Machine-learning estimates:

Task: estimate the ML-r2SCAN+rVV10 with HSE06 band edges result for sulfur incorporated on the selenium sublattice in PbCaSe<sub>4</sub> (space group P4/nbm, tetragonal) (remark: further charges may be stable).
Answer: transition level ε(0/-1) measured from the VBM 0.98 eV

Task: estimate the ML-hybrid DFT (HSE06) result for nitrogen incorporated on the selenium sublattice in RuAsSe (space group P2<sub>1</sub>/c, monoclinic) (remark: further charges may be stable).
Answer: transition level ε(0/-1) measured from the VBM 0.58 eV

Q: What does ML-hybrid DFT (HSE06) give for lithium incorporated on the zinc sublattice in K<sub>4</sub>ZnAs<sub>2</sub> (space group R-3m, rhombohedral) (remark: further charges may be stable)?
A: The transition level ε(0/-1) measured from the VBM is 0.81 eV.

Q: What does ML-hybrid DFT (HSE06) give for vanadium incorporated on the antimony sublattice in ordered GaSb<sub>0.75</sub>As<sub>0.25</sub> (space group I-42m, tetragonal) (remark: further charges may be stable)?
A: The transition level ε(0/-1) measured from the VBM is 0.18 eV.

Task: estimate the ML-hybrid DFT (HSE06) result for beryllium incorporated on the hydrogen sublattice in NaH<sub>6</sub>TeO<sub>6</sub>F (space group R3, rhombohedral) (remark: further charges may be stable).
Answer: transition level ε(0/-1) measured from the VBM 3.42 eV

Q: What does ML-r2SCAN+rVV10 with HSE06 band edges give for lithium incorporated on the magnesium sublattice in MgZn<sub>2</sub>S<sub>3</sub> (space group Imm2, orthorhombic) (remark: further charges may be stable)?
A: The transition level ε(0/-1) measured from the VBM is 0.61 eV.

Q: What does ML-hybrid DFT (HSE06) give for a copper vacancy in CuBe<sub>2</sub>GaSe<sub>4</sub> (space group I-42m, tetragonal) (remark: further charges may be stable)?
A: The transition level ε(0/-1) measured from the VBM is 0.10 eV.

Q: What does ML-DD-RSH-CAM give for magnesium incorporated on the indium sublattice in ordered In<sub>0.25</sub>Ga<sub>0.75</sub>P (space group P-43m, cubic) (remark: further charges may be stable)?
A: The transition level ε(0/-1) measured from the VBM is 0.05 eV.

Q: What does ML-r2SCAN with HSE06 band edges give for a tin-on-indium antisite in In<sub>3</sub>CuSnS<sub>7</sub> (space group P6<sub>3</sub>, hexagonal) (remark: further charges may be stable)?
A: The transition level ε(0/-1) measured from the VBM is 1.44 eV.

Q: What does ML-r2SCAN with HSE06 band edges give for tellurium incorporated on the tin sublattice in ordered Sn<sub>0.5</sub>Ge<sub>0.5</sub>O<sub>2</sub> (space group I4<sub>1</sub>md, tetragonal) (remark: further charges may be stable)?
A: The transition level ε(0/-1) measured from the VBM is 3.42 eV.

Task: estimate the ML-hybrid DFT (HSE06) result for an yttrium-on-fluorine antisite in NaY<sub>2</sub>OF<sub>5</sub> (space group P3m1, trigonal) (remark: further charges may be stable).
Answer: transition level ε(0/-1) measured from the VBM 6.00 eV

Q: What does ML-r2SCAN+rVV10 with HSE06 band edges give for a germanium-on-sulfur antisite in ordered GeSe<sub>0.25</sub>S<sub>1.75</sub> (space group P2<sub>1</sub>/c, monoclinic) (remark: further charges may be stable)?
A: The transition level ε(0/-1) measured from the VBM is 2.09 eV.

Q: What does ML-r2SCAN with HSE06 band edges give for Zn on In's site in InN (space group P63mc) (remark: further charges may be stable)?
A: The transition level ε(0/-1) measured from the VBM is 0.10 eV.

Q: What does ML-r2SCAN+rVV10 with HSE06 band edges give for a tellurium vacancy in ScBTe<sub>3</sub> (space group Pnma, orthorhombic) (remark: further charges may be stable)?
A: The transition level ε(0/-1) measured from the VBM is 0.85 eV.

Q: What does ML-DD-RSH-CAM give for carbon incorporated on the selenium sublattice in AgZn<sub>2</sub>AlSe<sub>4</sub> (space group I-42m, tetragonal) (remark: further charges may be stable)?
A: The transition level ε(0/-1) measured from the VBM is 0.97 eV.

Q: What does ML-hybrid DFT (HSE06) give for a boron vacancy in BS (space group R-3m, rhombohedral) (remark: further charges may be stable)?
A: The transition level ε(0/-1) measured from the VBM is 0.54 eV.